Estimated by a model fitted to DFT

crystal, space group, case, theory, remark, result
ZrSiO4, I41/amd, Mg on the Zr sublattice and Mg substituting for Zr side by side, estimated HSE06, -, binding energy for Mg_Zr(-2) + Mg_Zr(-1) → Mg_Zr–Mg_Zr(-3) -0.08 eV
hexagonal La2O3, -, C on O's site next to C on O's site, estimated HSE06, -, binding energy for all-neutral constituents 3.75 eV
β-Ga2O3, -, As at a site normally held by O paired with an extra Li atom between lattice sites at nearest-neighbour distance, ML-predicted HSE06, shallow levels aren't counted, position of the +1/0 level above the VBM 2.18 eV
"Hf0.5Zr0.5O2 in hafnia's polar orthorhombic form, with Hf and Zr in alternate (001) planes", -, single Hf atom replacing Zr as a nearest neighbour of one Zr atom in an interstitial position, estimated HSE06, shallow levels aren't counted, +2/+1 level relative to the VBM 4.25 eV